{"compound": "amorphous B46Al39Na9Ge6 oxide", "method": "ML-r2SCAN+rVV10", "remark": "a learned potential made the glass", "material density [g/cc]": 2.51}
{"compound": "amorphous Si₀.₇₆Ca₀.₂₄O₀.₉₉N₀.₅₁", "method": "ML-r2SCAN+rVV10", "remark": "a learned potential made the glass", "material density [g/cc]": 2.75}
{"compound": "amorphous MgO-Ta₂O₅-TiO₂ (28.9 mol% TiO₂ and 15.6 mol% Ta₂O₅, balance MgO)", "method": "ML-r2SCAN+rVV10", "remark": "a learned potential made the glass", "material density [g/cc]": 5.26}
{"compound": "amorphous Al₂O₃/P₂O₅/La₂O₃-doped SiO₂ (5.6 mol% Al₂O₃, 2.8 mol% P₂O₅ and 2.8 mol% La₂O₃)", "method": "ML-r2SCAN+rVV10", "remark": "a learned potential made the glass", "material density [g/cc]": 2.49}
{"compound": "amorphous Si₀.₈₈Ta₀.₁₂O₀.₉₂N₀.₇₆", "method": "ML-r2SCAN+rVV10", "remark": "a learned potential made the glass", "material density [g/cc]": 3.58}
{"compound": "amorphous MgO-doped ZrO₂ (9 mol% MgO)", "method": "ML-r2SCAN+rVV10", "remark": "a learned potential made the glass", "material density [g/cc]": 5.37}
{"compound": "amorphous HfO₂-SiO₂-TiO₂-La₂O₃ (27.1 mol% SiO₂, 19.8 mol% TiO₂ and 4.2 mol% La₂O₃, balance HfO₂)", "method": "ML-r2SCAN+rVV10", "remark": "a learned potential made the glass", "material density [g/cc]": 6.27}
{"compound": "amorphous Co₆₉B₂₂Ge₉", "method": "ML-DFT-r2SCAN", "remark": "a learned potential made the glass", "material density [g/cc]": 8.29}
{"compound": "amorphous SiO₂-WO₃ (29 mol% WO₃, balance SiO₂)", "method": "ML-r2SCAN+rVV10", "remark": "a learned potential made the glass", "material density [g/cc]": 3.41}
{"compound": "amorphous Sb₃₇Te₃₆As₂₇", "method": "ML-r2SCAN+rVV10", "remark": "a learned potential made the glass", "material density [g/cc]": 5.77}
{"compound": "amorphous Se₄₀Te₃₄Si₂₆", "method": "ML-r2SCAN+rVV10", "remark": "a learned potential made the glass", "material density [g/cc]": 4.02}
{"compound": "amorphous La₂O₃-ZrO₂-HfO₂ (35.1 mol% La₂O₃ and 25.7 mol% HfO₂, balance ZrO₂)", "method": "ML-r2SCAN+rVV10", "remark": "a learned potential made the glass", "material density [g/cc]": 6.59}